ML-r2SCAN+U shifted to the HSE06 gap predicts that BaZnF5 (space group P212121) has a birefringence at long wavelengths of 0.41. ML-r²SCAN predicts that Ni12La2P7 (space group P-6) has an absorption of a small sphere in water (400 to 700 nm) of 18.3 μm²/μm³. ML-r²SCAN predicts that HfTiAlAu (space group P4mm) has a Young's modulus of 138 GPa. ML-r²SCAN gives Ir3RhBa2P4 (space group P-4m2) an absorption of a small sphere in water (700 to 1350 nm) of 7.25 μm²/μm³.